ML estimates for real and hypothetical materials (not simulated directly)

compound, method, remark, static relative permittivity
a-(BaO)0.45(ZrO2)0.43(TiO2)0.12, ML-DFT-r2SCAN, a learned potential made the glass, 16.9
amorphous Hf88Y7Ni5 oxide, ML-DFT-r2SCAN, a learned potential made the glass, 19.3
a-(ZnO)0.677(SnO2)0.247(Ga2O3)0.075, ML-DFT-r2SCAN, a learned potential made the glass, 13.7
a-Zr21In6Te73, ML-DFT-r2SCAN, a learned potential made the glass, 25.7
"a-Si39C39H22 (at.%, ρ = 2.415 g/cm³)", ML-DFT-r2SCAN, a learned potential made the glass, 8.9
a-Al24Si58Te18, ML-DFT-r2SCAN, a learned potential made the glass, 14.6
a-(HfO2)0.494(ZrO2)0.382(Ta2O5)0.124, ML-DFT-r2SCAN, a learned potential made the glass, 20.8
amorphous Si61Sr18Ge13Co8 oxide, ML-DFT-r2SCAN, a learned potential made the glass, 6.49
amorphous C61P26Sr13 oxide, ML-DFT-r2SCAN, a learned potential made the glass, 5.81
glassy SiBSrOx (Si:B:Sr = 67:24:9), ML-DFT-r2SCAN, a learned potential made the glass, 4.70
a-(MgO)0.52(SnO2)0.324(In2O3)0.156, ML-DFT-r2SCAN, a learned potential made the glass, 13.7
amorphous Si83B17 oxynitride with 62% N, ML-DFT-r2SCAN, a learned potential made the glass, 6.37
a-(In2O3)0.442(ZnO)0.264(Al2O3)0.109(GeO2)0.186, ML-DFT-r2SCAN, a learned potential made the glass, 13.8
a-Cr47Zr9H44 (ρ = 2.333 g/cm³), ML-DFT-r2SCAN, a learned potential made the glass, 15.3
a-Hf0.55Al0.23Zr0.22O0.482N0.935, ML-DFT-r2SCAN, a learned potential made the glass, 23.5
a-Si38As25Te37, ML-DFT-r2SCAN, a learned potential made the glass, 12.9